According to ML-HSE, a (100)-oriented tetragonal CaTe₃ surface (P-42₁m) (from the bulk band edges) has a valence band maximum below the vacuum level of 5.75 eV. At the ML-HSE level, a (001)-oriented monoclinic Li₃UV₂S₆ surface (C2/m) (from the bulk band edges) shows a valence band maximum below the vacuum level of 3.87 eV. At the ML-HSE level, a (101)-oriented triclinic Sr₂(HF₂)(PF₆)F₂ surface (P-1) (from the bulk band edges) shows a valence band maximum below the vacuum level of 10.17 eV. At the ML-HSE level, the (111) surface of Ni2AlSbO6 (Fm-3m) (from the bulk band edges) shows a valence band maximum below the vacuum level of 6.48 eV. According to ML-HSE, the (010) surface of BaCaCdBi2 (Cmc21) (from the bulk band edges) has a valence band maximum below the vacuum level of 2.64 eV. According to ML-r²SCAN+rVV10, a (0001)-oriented rhombohedral BaAl₂Se₄ surface (R-3m) (from the bulk band edges) has a valence band maximum below the vacuum level of 4.91 eV. According to ML-r²SCAN, a (21-34)-oriented rhombohedral Y₆WO₁₂ surface (R-3) (from the bulk band edges) has a valence band maximum below the vacuum level of 5.69 eV. At the ML-HSE level, a (010)-oriented monoclinic Y₂SbCrO₆ surface (P2₁/c) (from the bulk band edges) shows a valence band maximum below the vacuum level of 5.00 eV. At the ML-r²SCAN level, a (11-22)-oriented hexagonal Ca₁₃Ta₈Zn₆O₃₉ surface (P-62c) (from the bulk band edges) shows a valence band maximum below the vacuum level of 5.89 eV. According to ML-HSE, a (20-1)-oriented monoclinic Cd₂Si₂SbP₃ surface (C2) (from the bulk band edges) has a valence band maximum below the vacuum level of 5.29 eV. At the ML-HSE level, a (001)-oriented monoclinic SmCuO₂ surface (P2₁/c) (from the bulk band edges) (remark: 4f levels left out) shows a valence band maximum below the vacuum level of 5.38 eV. At the ML-HSE level, a (11-20)-oriented rhombohedral LiFe₂Rh₃O₈ surface (R3m) (from the bulk band edges) shows a valence band maximum below the vacuum level of 5.94 eV. According to ML-HSE, the (01-12) surface of K4Zr5O12 (P-3m1) (from the bulk band edges) has a valence band maximum below the vacuum level of 5.62 eV. At the ML-HSE level, a (110)-oriented tetragonal LiZn₄Ru₂H₁₃ surface (P-4) (from the bulk band edges) shows a valence band maximum below the vacuum level of 6.34 eV. According to ML-HSE, a (01-12)-oriented rhombohedral SrPb₂Br₆ surface (R-3m) (from the bulk band edges) has a valence band maximum below the vacuum level of 7.16 eV. According to ML-HSE, a (110)-oriented cubic Mg₆ZrO₈ surface (Fm-3m) (from the bulk band edges) has a valence band maximum below the vacuum level of 6.62 eV. According to ML-r²SCAN, a (10-1)-oriented monoclinic Bi₃SbS₆ surface (P2₁/m) (from the bulk band edges) has a valence band maximum below the vacuum level of 5.57 eV. At the ML-r²SCAN+rVV10 level, a (13-1)-oriented monoclinic Cu₃HgI₃ surface (C2/m) (from the bulk band edges) shows a valence band maximum below the vacuum level of 5.15 eV. At the ML-r²SCAN+U level, a (001)-oriented triclinic RbMnCl₃·2H₂O surface (P-1) (from the bulk band edges) shows a valence band maximum below the vacuum level of 5.85 eV. At the ML-HSE level, a (10-17)-oriented rhombohedral Ba₂PtS surface (R-3m) (from the bulk band edges) shows a valence band maximum below the vacuum level of 4.19 eV. At the ML-r²SCAN level, a (100)-oriented monoclinic WSb₂S₆ surface (P2₁) (from the bulk band edges) shows a valence band maximum below the vacuum level of 5.71 eV. At the ML-r²SCAN+rVV10 level, a (130)-oriented orthorhombic RbMgUSe₃ surface (Cmcm) (from the bulk band edges) shows a valence band maximum below the vacuum level of 3.16 eV. According to ML-r²SCAN+U, a (0001)-oriented trigonal Mg₈Mn₇VO₂₄ surface (P321) (from the bulk band edges) has a valence band maximum below the vacuum level of 5.97 eV. According to ML-HSE, a (0001)-oriented rhombohedral MgAlAsS surface (R3m) (from the bulk band edges) has a valence band maximum below the vacuum level of 5.25 eV.